Rough figures, taken from calculations and perturbed at random

compound; space group; case; theory; remark; result
diamond-cubic C; -; silicon–vacancy pair moving on the carbon sublattice, q = -2; approximate r²SCAN; -; 3D migration barrier 7.91 eV
polar orthorhombic HfO2; -; N_i diffusion, q = -3; approximate r²SCAN; r2SCAN's barrier changed by -0.35 eV from the smaller supercell to the larger, so it may not be converged in the cell's size; migration energy along [0 0 1] 1.35 eV
fcc Pt; -; germanium–vacancy pair moving on the platinum sublattice; approximate r²SCAN; -; 3D migration barrier 1.28 eV
wurtzite ZnO; -; tin–vacancy pair moving on the zinc sublattice, q = 0; approximate r²SCAN; -; Em in the (0 0 1) plane 1.76 eV
GaP; F-43m; Cl migration by the interstitial mechanism, zinc-blende, charge -1; approximate r²SCAN; -; 3D migration barrier 0.55 eV
orthorhombic YF3; -; B_i diffusion, q = -1, unpaired electrons: 2; approximate HSE06; In HSE06 the form with 0 unpaired electrons is 0.13 eV lower, and its own barrier is 1.29 eV; Em in the (1 0 0) plane 0.95 eV
zinc-blende ZnTe; -; Na_i diffusion, q = +1; approximate r²SCAN; -; 3D migration barrier 0.62 eV
bixbyite Sc2O3; -; Sb_i diffusion, q = +1; approximate r²SCAN; -; 3D migration barrier 2.16 eV
zinc-blende ZnSe; -; gallium–vacancy pair moving on the zinc sublattice, q = -1; approximate r²SCAN; -; 3D migration barrier 1.92 eV
diamond-cubic Si; -; Ta_i diffusion, q = +1, unpaired electrons: 2; approximate HSE06; -; 3D migration barrier 2.2 eV
zinc-blende CdTe; -; Cu_i diffusion, q = +1; approximate HSE06; -; 3D migration barrier 0.29 eV
BN; F-43m; As migration by the interstitial mechanism, zinc-blende, charge +5; approximate r²SCAN; In r2SCAN a form with the displaced host atom further from the guest, or the host further rearranged, lies up to 1.0 eV below the lowest compact form; 3D migration barrier 7.74 eV
rhombohedral LiTaO3; -; carbon–vacancy pair moving on the oxygen sublattice, q = 0; approximate HSE06; The lowest form's or the saddle's largest moves, in the smaller cell and then in HSE06, add up to over 0.8 Å, so HSE06's value is less sure; Em in the (0 0 1) plane 2.12 eV
garnet Y3Al5O12; -; In_i diffusion, q = +1; approximate r²SCAN; -; 3D migration barrier 0.55 eV
wurtzite GaN; -; In_i diffusion, q = +1; approximate r²SCAN; In r2SCAN a form with the displaced host atom further from the guest, or the host further rearranged, lies up to 0.2 eV below the lowest compact form; Em in the (0 0 1) plane 1.76 eV
fcc Ni; -; ruthenium–vacancy pair moving on the nickel sublattice; approximate r²SCAN; -; 3D migration barrier 0.65 eV